Surrogate-model predictions

When the C-Mn pair (Cᵢ–Mnᵢ) in diamond cubic Si is calculated with ML-predicted HSE06 hybrid DFT, the binding energy (positive if they attract) (C_i(0) + Mn_i(0) → C_i–Mn_i(0)) is 2.25 eV.
When B on C's site next to Te on Si's site in 4H-SiC in P63mc is calculated with ML-estimated HSE06 hybrid DFT, the binding energy (positive if they attract) (B_C(-1) + Te_Si(+2) → B_C–Te_Si(+1)) is 1.87 eV.